## orthorhombic Cs2K4Co3O12(012) (space group #62)
ML-r²SCAN results
ionization potential (IP): 4.34 eV